Machine-learning estimates, not calculations

Q: What does estimated hybrid DFT (HSE06) give for interstitial F next to interstitial N in bixbyite In2O3 (Ia-3) (remark: shallow levels aren't counted)?
A: The transition level ε(-/2-) measured down from the CBM is 0.01 eV.

Q: What does ML-predicted hybrid DFT (HSE06) give for Ba on Ga's site next to Zn on Ga's site in zinc-blende GaAs (F-43m) (remark: shallow levels aren't counted)?
A: The transition level ε(-/2-) measured from the VBM is 0.7 eV.

Task: estimate the ML-predicted hybrid DFT (HSE06) result for Ag on Si's site next to interstitial N in diamond cubic Si (Fd-3m).
Answer: association energy for EF = Ev + Eg/2 (energy released on pairing) 1.45 eV

Q: What does estimated hybrid DFT (HSE06) give for Sn on Hf's site next to interstitial N in monoclinic HfO2 (P21/c)?
A: The association energy for (Sn_Hf-N_i)^{+} from Sn_Hf^{0} + N_i^{+} (energy released on pairing) is 0.26 eV.

Task: estimate the surrogate hybrid DFT (HSE06) result for N interstitial migration in zinc-blende cadmium telluride (F-43m) (charge state -1).
Answer: migration barrier 1.05 eV

Task: estimate the estimated hybrid DFT (HSE06) result for a Ga interstitial adjacent to Y replacing Ga in β-gallia (C2/m) (remark: shallow levels aren't counted).
Answer: transition level ε(3+/+) measured from the VBM 3.61 eV

Task: estimate the ML-hybrid DFT (HSE06) result for F replacing C adjacent to Ag replacing C in 4H-silicon carbide (remark: shallow levels aren't counted).
Answer: transition level ε(-/2-) measured from the VBM 2.46 eV

Task: estimate the surrogate hybrid DFT (HSE06) result for Li replacing B adjacent to Be replacing B in h-boron nitride (P63/mmc) (remark: shallow levels aren't counted).
Answer: transition level ε(2-/3-) measured from the VBM 4.17 eV

Q: What does surrogate hybrid DFT (HSE06) give for an interstitial vanadium atom adjacent to an interstitial Li atom in beta-silicon nitride (remark: shallow levels aren't counted)?
A: The transition level ε(-/2-) measured from the VBM is 5.64 eV.

Q: What does surrogate hybrid DFT (HSE06) give for Sn replacing Al adjacent to F replacing As in B3 aluminum arsenide?
A: The association energy for neutral defects (energy released on pairing) is 1.5 eV.

Task: estimate the ML-hybrid DFT (HSE06) result for a Cu monovacancy adjacent to Nb replacing Cu in cuprite (dicopper oxide).
Answer: association energy for n-type limit, EF = Ec (energy released on pairing) 0.52 eV

Q: What does ML-predicted hybrid DFT (HSE06) give for an interstitial Ni atom adjacent to B replacing Zn in sphalerite zinc telluride?
A: The association energy for (B_Zn-Ni_i)^{+} from B_Zn^{+} + Ni_i^{0} (energy released on pairing) is 0.31 eV.

Task: estimate the ML-estimated hybrid DFT (HSE06) result for Zr replacing In adjacent to B replacing Ga in IGZO (P2/m) (an ordered alloy) (remark: shallow levels aren't counted).
Answer: transition level ε(2+/+) measured from the VBM 0.01 eV

Task: estimate the ML-DFT (r2SCAN) result for Lu migration by the vacancy mechanism in TiO2 (I41/amd) (anatase, on Ti's site, paired with a vacancy of Ti, charge -5).
Answer: migration barrier 2.37 eV

Task: estimate the surrogate hybrid DFT (HSE06) result for Li replacing Be adjacent to As replacing O in alpha-beryllia.
Answer: association energy for (As_O-Li_Be)^{-} from As_O^{0} + Li_Be^{-} (energy released on pairing) 0.12 eV

Q: What does estimated hybrid DFT (HSE06) give for a N interstitial adjacent to Ca replacing Al in wurtzite aluminum nitride (P63mc) (remark: shallow levels aren't counted)?
A: The transition level ε(2-/4-) measured from the VBM is 5.32 eV.